Learned estimates of DFT results for real and hypothetical materials (not simulated directly).

Calculations on Ta0.63Ge0.37O1.306N0.673 glass with ML-HSE (remark: a learned potential made the glass) yield an estimated gap with tail states of 3.25 eV.
Calculations on Ge42Se58 glass with ML-HSE (remark: a learned potential made the glass) yield an estimated gap without tail states of 2.04 eV.
With ML-HSE, we obtain for amorphous Te52Ge7Se37S4 (remark: a learned potential made the glass) an estimated gap without tail states of 1.47 eV.
Calculations on Si0.44Al0.38Y0.11Ti0.07O1.233N0.348 glass with ML-r²SCAN (remark: a learned potential made the glass) yield an estimated gap with tail states of 2.62 eV.
With ML-r²SCAN, we obtain for amorphous Ge96Ba4 oxynitride with 15% N (remark: a learned potential made the glass) an estimated gap with tail states of 2.80 eV.
Calculations on 37.4Al2O3·36.5Sc2O3·26.1SiO2 glass with ML-r²SCAN (remark: a learned potential made the glass) yield an estimated gap with tail states of 4.22 eV.
With ML-HSE, we obtain for Ge37Sb4Te59 glass (remark: a learned potential made the glass) an estimated gap without tail states of 1.18 eV.
Calculations on amorphous SiScTiOxNy (Si:Sc:Ti = 82:11:7, O:N = 94:6) with ML-r²SCAN (remark: a learned potential made the glass) yield an estimated gap with tail states of 3.01 eV.
Calculations on Si0.69Al0.24Y0.07O1.556N0.192 glass with ML-r²SCAN (remark: a learned potential made the glass) yield an estimated gap with tail states of 4.01 eV.
With ML-r²SCAN, we obtain for Ge0.36Ti0.29Sc0.26Al0.09O1.132N0.462 glass (remark: a learned potential made the glass) an estimated gap with tail states of 2.44 eV.
Calculations on amorphous As34Te66 with ML-HSE (remark: a learned potential made the glass) yield an estimated gap without tail states of 1.27 eV.
With ML-r²SCAN, we obtain for amorphous Si84Mg7Sr6Y3 oxide (remark: a learned potential made the glass) an estimated gap with tail states of 4.61 eV.
Calculations on amorphous Ga68Sr32 oxide with ML-r²SCAN (remark: a learned potential made the glass) yield an estimated gap with tail states of 3.35 eV.
With ML-r²SCAN, we obtain for amorphous Si74Al17Y5Mg4 oxide (remark: a learned potential made the glass) an estimated gap with tail states of 4.79 eV.
Calculations on 91.9SiO2·6.5Ta2O5·1.6Y2O3 glass with ML-r²SCAN (remark: a learned potential made the glass) yield an estimated gap with tail states of 4.39 eV.
With ML-HSE, we obtain for 24Sc2O3·45SiO2·16.3Y2O3·14.7Al2O3 glass (remark: a learned potential made the glass) an estimated gap with tail states of 5.53 eV.